# Output of a DFT surrogate for real and hypothetical materials (not calculations)

With ML-r2SCAN+rVV10, we obtain for the tetragonal TaAs(103)/hexagonal LaZn5(10-10) interface (remark: this method failed a lab check) an ideal work of separation (W_sep) of 2.2 J m-2.
With ML-r2SCAN+rVV10, we obtain for the triclinic HfZrO4(110) [baddeleyite (110)]/tetragonal TaO2(100) interface (remark: this method failed a lab check) an ideal work of separation (W_sep) of 1.7 J m-2.
Calculations on the orthorhombic Y3Ge5(010)/cubic Sr3SnO(110) interface with ML-r2SCAN+rVV10 (remark: this method failed a lab check) yield an ideal work of separation (W_sep) of 1.2 J m-2.
Calculations on Fm-3m Ag(100) on I-42d AgGaTe2(110) with ML-r2SCAN+rVV10 (remark: this method failed a lab check) yield an ideal work of separation (W_sep) of 1.0 J m-2.
Calculations on the hexagonal MgTe(11-20)/L12 NbIr3(111) interface with ML-r2SCAN+rVV10 (remark: this method failed a lab check) yield an ideal work of separation (W_sep) of 2.0 J m-2.
Calculations on the B2 TiTc(100)/orthorhombic Ca3VN3(010) interface with ML-r2SCAN+rVV10 (remark: this method failed a lab check) yield an ideal work of separation (W_sep) of 2.2 J m-2.
With ML-r2SCAN+rVV10, we obtain for the tetragonal W5Si3(100)/cubic SrF2(111) interface (remark: this method failed a lab check) an ideal work of separation (W_sep) of 0.8 J m-2.
Calculations on I41md NbP(101) on Fm-3m Cu(111) with ML-r2SCAN+rVV10 (remark: this method failed a lab check) yield an ideal work of separation (W_sep) of 2.9 J m-2.
With ML-r2SCAN+rVV10, we obtain for the Heusler Co2MnSn(100)/tetragonal AgInSe2(101) interface, fit 2 (remark: this method failed a lab check) an ideal work of separation (W_sep) of 2.2 J m-2.
With ML-r2SCAN+rVV10, we obtain for the cubic CaS(100)/cubic PbSe(100) interface, fit 2 (remark: this method failed a lab check) an ideal work of separation (W_sep) of 0.6 J m-2.
With ML-r2SCAN+rVV10, we obtain for the trigonal MgBr2(0001)/monoclinic TiS3(10-1) interface (remark: this method failed a lab check) an ideal work of separation (W_sep) of 0.2 J m-2.
Calculations on the cubic LuS(100)/tetragonal InGaP2(112) [zincblende (110)] interface with ML-r2SCAN+rVV10 (remark: this method failed a lab check) yield an ideal work of separation (W_sep) of 1.3 J m-2.